Machine-learning estimates, not calculations

| crystal | symmetry | system | theory | remark | ε(-2/-4) − E_v [eV] |
|---|---|---|---|---|---|
| monoclinic HfO2 | P21/c | Ag on Hf's site next to interstitial Cu | ML-predicted hybrid DFT (HSE06) | shallow levels aren't counted | 5.48 |